Estimates, from a fitted model

Table. ML-estimated formation enthalpy [eV per atom].
ErPt = -1.20
DyH₁₂Cl₃O₆ = -1.35
Cs₃GaI₆ = -1.35
Zn3CrPd3Rh8 = -0.24
Nd₂GaSb₃ = -0.96
Ga₂Fe = -0.16
Na2AlBH8 = -0.25
Tb₅Ca = -0.01